Compound	Symmetry	Case	Theory	Remark	Result
SnPd₂Tb(111)	Fm3̄m, #225	-	ML-r2SCAN meta-GGA	-	specific surface energy 1.3 J m⁻²
Co₇La₃C₂	R3̄m, #166	-	ML-r2SCAN meta-GGA	-	shear modulus G 49 GPa
PuK₂F₆(131̄)	C2, #5	from the bulk band edges	ML-r2SCAN meta-GGA	-	E_vac − E_VBM 6.3 eV
LiPd(101̄0)/Bi₂TeO₆(010) interface	-	-	ML-r²SCAN+rVV10	this method failed a lab check	work of separation 2.3 J m⁻²
P4/mmm CoPt(100) on Cmcm InVO4(001)	-	-	ML-r²SCAN+rVV10 with HSE06 band edges	this method failed a lab check	Φ_Bn 1.4 eV
amorphous Si79Zr13Ca8 oxynitride with 49% N	-	-	ML-r2SCAN meta-GGA	a learned potential made the glass	ε(0) 9
Bi₃Ho₅	Pnma, #62	-	ML-r²SCAN+rVV10	-	ω_p 1.8 eV
La2NiZnP4	I-42d	-	ML-r2SCAN meta-GGA	-	predicted electronic band gap 0.0 eV
C9H15NOS	P3	-	ML-r²SCAN+rVV10	-	hole mass 11 m_e
Ru₄Zr₃Ge	R3̄m, #166	-	ML-r2SCAN meta-GGA	-	heat of formation -0.7 eV/atom
LuVFe3Co18Ni6	R3m	-	ML-r2SCAN meta-GGA	-	predicted electronic band gap 0.0 eV
Sc₂SrO₄	Cmcm, #63	F_O	ML-r²SCAN with HSE06 band edges	further charges may be stable	donor level (+1/0) above E_v 4.4 eV
ML SnS contacted by Nb₂CS₂	-	-	ML-r²SCAN+rVV10 with HSE06 band edges	this method failed a lab check	Φ_Bn 1.9 eV
GaAsSb (Sb fraction 0.8125)/CdS heterostructure (substrate: Zn₀.₆₂₅Cd₀.₃₇₅Se(001))	-	-	ML-HSE06 + spin-orbit coupling	this method failed a lab check	conduction band lineup (CdS measured from GaAs₀.₁₈₇₅Sb₀.₈₁₂₅) -0.7 eV
SiSeO(010)	Ima2, #46	from the bulk band edges	ML-r²SCAN+rVV10	-	E_vac − E_VBM 6.9 eV
Si₀.₆Hf₀.₄O₂ glass	-	-	ML-r2SCAN meta-GGA	a learned potential made the glass	ε(0) 8
In₂Pd₂La(103)	P4/nmm, #129	-	ML-r2SCAN meta-GGA	-	specific surface energy 1.0 J m⁻²
amorphous ZnO–Sc2O3 (90.1 mol% ZnO, 9.9 mol% Sc2O3)	-	-	ML-r²SCAN with HSE06's shift	a learned potential made the glass; this method failed a lab check	predicted Tauc gap energy E_T 2.7 eV
crystalline Ti3Ag on amorphous ZrO2 with 4.5 O/nm² between them	-	-	ML-r2SCAN meta-GGA	a learned potential made the glass; this method failed a lab check	EWF 3.6 eV
In0.5Ga0.5As0.75Sb0.25/Al0.4375Ga0.5625As0.5Sb0.5 on InP(001)	-	-	ML-HSE06 + spin-orbit coupling	this method failed a lab check	valence band lineup (In₀.₅Ga₀.₅As₀.₇₅Sb₀.₂₅ measured from Al₀.₄₃₇₅Ga₀.₅₆₂₅As₀.₅Sb₀.₅) 0.1 eV
CuZn2In	P21/m	-	ML-r2SCAN meta-GGA	-	predicted electronic band gap 0.0 eV
YCuO₂(101̄0) contacted by CrB(010)	-	-	ML-r²SCAN+rVV10 with HSE06 band edges	this method failed a lab check	Φ_Bn 1.9 eV
VMnLiF₆	P321, #150	-	ML-r²SCAN+U and HSE06	-	high-frequency relative permittivity 2.3
amorphous Na59Ge23Zn18 oxide	-	-	ML-r²SCAN+rVV10	a learned potential made the glass	density ρ 3.7 g/cm^3
Ni₃Si in contact with N-terminated diamond(111)	-	-	ML-r2SCAN meta-GGA	-	interfacial energy per unit area (γ_int) 5.0 J m⁻²
ZnLa₂BaSe₅	I4/mcm, #140	-	ML-r²SCAN+rVV10 and PBEsol+U	-	high-frequency relative permittivity 8
NiCaNa₄O₄	P2₁, #4	neutral V_O, O-rich	ML-r2SCAN meta-GGA	-	E_f 4.5 eV
GaZrHf₂N	Cmcm, #63	-	ML-r2SCAN meta-GGA	-	compression modulus 163 GPa
amorphous B42N11H33Si14 at 1.845 g/cm³	-	-	ML-r2SCAN meta-GGA	a learned potential made the glass	ε(0) 8
Ba2ZnTeO6	Fm-3m	(111) surface	ML-DFT (PBEsol)	-	specific surface energy 1.1 J m⁻²
amorphous Zn63Co37 oxide	-	-	ML-r²SCAN with HSE06's shift	a learned potential made the glass; this method failed a lab check	predicted Tauc gap energy E_T 2.9 eV
tantalum boron oxynitride glass (B/(Ta+B) = 0.26, N/(N+O) = 0.06)	-	-	ML-r²SCAN+rVV10	a learned potential made the glass	energy of formation -2.8 eV/atom